Estimates for ideal, clean interfaces

## hexagonal PbI2(0001) [4H polytype] deposited on rhombohedral Ba3Nb2O8(0001)
surrogate r2SCAN+rVV10 results
ideal work of separation: 0.22 J/m2

## cubic MgAu(110) deposited on tetragonal GeO2(100)
surrogate r2SCAN+rVV10 results
remark: this method failed a lab check: work of separation
ideal work of separation: 1.23 J/m2

## Pm-3m MgPd(100) on Pm-3m TmTl(111)
surrogate r2SCAN+rVV10 results
ideal work of separation: 2.75 J/m2

## cubic CoAl(110) deposited on cubic ErAuSn(110)
surrogate r2SCAN+rVV10 results
remark: this method failed a lab check: work of separation
ideal work of separation: 2.87 J/m2

## β-BaCu4S3(010) deposited on scheelite CaWO4(001)
surrogate r2SCAN+rVV10 results
ideal work of separation: 0.48 J/m2

## hexagonal LiO(0001) deposited on tetragonal Si3Ge(112) [diamond structure (110)]
surrogate r2SCAN+rVV10 results
ideal work of separation: 1.2 J/m2

## trigonal CaZn2P2(0001) deposited on trigonal MgAl2C2(0001)
surrogate r2SCAN+rVV10 results
ideal work of separation: 1 J/m2

## monoclinic MoO2(010) deposited on cubic Ni3Ge(110)
surrogate r2SCAN+rVV10 results
ideal work of separation: 2.17 J/m2

## cubic YB12(110) deposited on zinc-blende AlSb(110)
surrogate r2SCAN+rVV10 results
remark: this method failed a lab check: work of separation
ideal work of separation: 1.74 J/m2

## AlF3(01−12) covered by La(111)
surrogate r2SCAN+rVV10 results
remark: this method failed a lab check: a work of adhesion's change between two substrates
ideal work of separation: 1.06 J/m2

## P63/mmc Tc(10-11) on P63/m Ti3Se4(10-10)
surrogate r2SCAN+rVV10 results
ideal work of separation: 2.2 J/m2

## SiC(110) [F-43m] deposited on cubic Rb2Te(110)
surrogate r2SCAN+rVV10 results
ideal work of separation: 0.85 J/m2